Surrogate-model predictions

| Crystal | System | Method | Migration barrier [eV] |
|---|---|---|---|
| YF3 | As interstitial [-1], orthorhombic | estimated r2SCAN | 0.57 |